Neither calculated nor measured, every value below is a machine-learned model's estimate of what the named method would find. Some random noise has been added.

Within ML-predicted r2SCAN, the interfacial work of separation for an overlayer of Pt(111) on tetragonal zirconia-type ZrO2(001) with 7.7e14 atoms/cm² of Si at the buried interface (remark: not checked against measurements) comes to 1.1 J/m².
The relaxed separation work for Sn(100) bonded to fluorite-type CoSi2(110) with 6.7e14 Cl atoms per square centimetre in between (remark: not checked against measurements), according to ML-predicted r2SCAN, is 0.15 J/m2.
Using ML-predicted HSE06, we find that the pairwise binding energy for zinc-blende AlAs containing one Ni atom in an interstitial position and the H_As substitutional defect as nearest neighbours (remark: all defects neutral) is 2.6 eV.
For Nb occupying one W site paired with one Ta atom in an interstitial position at nearest-neighbour distance in bulk 2H-WS2, ML-predicted HSE06 gives the pair stabilization energy (energy saved by combining two neutral defects into a neutral complex) as 2.0 eV.
In ML-predicted HSE06, the binding energy associated with Ru at a site normally held by Mo next to one Na atom in place of a host Mo atom in monolayer MoS2 (remark: all defects neutral) is 1.0 eV.
ML-predicted r2SCAN interfacial dopant segregation energy for an interface between IrGe and SiGe(110) containing P on a host lattice site (remark: an idealized interface): -1.0 eV.
The predicted work of adhesion (energy per area to part the interface into relaxed surfaces, leaving the impurity where the energy is lower) for Pt3Sn(111) on litharge-type PbO(001) with a sheet density of 1.1e15 S atoms per cm² trapped beneath the film (remark: this method failed a lab check: a work of adhesion's change between two substrates), using ML-predicted r2SCAN+rVV10, is about 0.6 J/m².
The relaxed separation work for the Os(0001)-on-Pt-ended PtCoO2(0001) (delafossite structure) interface carrying H at a coverage of 1/4 ML (remark: not checked against measurements), according to ML-predicted r2SCAN, is 4.3 J/m2.
The ML-predicted r2SCAN+rVV10 value of the work of adhesion (energy per area to part the interface into relaxed surfaces, leaving the impurity where the energy is lower) for In(101) in contact with B-ended MgB2(0001) (aluminium diboride structure) across an interface containing a sheet density of 1.2e15 Mn atoms per cm² (remark: this method has passed no lab check, and failed one on pairs that react) is 2.8 J/m2.
In the case of substitutional Ga where amorphous Si0.7Ge0.3O2 meets Si(001) (remark: an idealized interface; a learned potential made the glass), the bulk-to-interface transfer energy (dopant energy at the best interface site minus that in the semiconductor) from ML-predicted r2SCAN is about -1.0 eV.
For an interstitial Cr atom attached to a monovacancy with two N substituted in its first shell in Ge (Fd-3m), the interstitial detachment energy (cost of moving the added interstitial far from the cluster, all species neutral) expected from ML-predicted HSE06 is about 3.8 eV.
Q: What is the ML-predicted HSE06 defect-defect binding energy for P substituting for As with the Ti interstitial as its nearest neighbour in In0.5Ga0.5As, with In and Ga in alternate (001) planes (the real alloy is mostly random) (remark: all defects neutral)? A: 0.57 eV.
At the ML-predicted HSE06 level, the association energy (energy released on pairing, with all species neutral) for the nearest-neighbour pair of the C-on-O substitution and substitutional Ba on the Sn site in SnO2 is 2.7 eV.
The value we adopt for the ML-predicted r2SCAN interface segregation energy (referenced to the dopant inside the semiconductor, negative if the best interface site attracts it) of Pd at an interstitial site in the interfacial region of LaRh2/Ge(110) (remark: an idealized interface) is -1.63 eV.
For the N_i defect at the interface that Si(111) forms with BeAu (remark: an idealized interface), the best-site segregation energy (interface minus semiconductor interior) expected from ML-predicted r2SCAN is -1.5 eV.
Our ML-predicted HSE06 estimate of the interstitial trapping energy for interstitial Cl added to a vacant site bordered by three Ga in substitutional positions in germanium (remark: all defects neutral) is about 4.9 eV.
At the ML-predicted r2SCAN level, the relaxed work of separation (impurity left on the energetically preferred surface) for the Au(111)/Ti-ended 211 MAX-type Ti2SC(0001) junction incorporating 0.22 ML of Cr (remark: not checked against measurements) is about 3.47 J/m2.
